Values estimated by a neural network for possibly hypothetical materials (not calculations)

We ran ML-r²SCAN + spin-orbit coupling on Tl2Zn3AgSe3Br3O12 (P-1, triclinic) and found that its α (VB spin splitting) is 0.0000 eV Å.
When BeB2O4 (I-42d, tetragonal) is calculated with ML-r²SCAN + spin-orbit coupling, the α (VB spin splitting) is 0.0255 eV Å.